Properties predicted by machine learning for materials that may not exist (not calculations)

crystal & symmetry & system & theory & ionization energy [eV] \\
\hline
PdKPS4(100) slab & P4_2/mnm & - & ML-r²SCAN+rVV10 & 5.6 \\
CaTiO3 & R-3 & (21-34) surface & ML-r²SCAN+U & 6.0 \\
Al3In2GaAs6 & Imma & (121) surface & ML-r²SCAN & 5.3 \\
W15Sc16PdN48(100) slab & P1 & - & ML-r²SCAN & 4.9 \\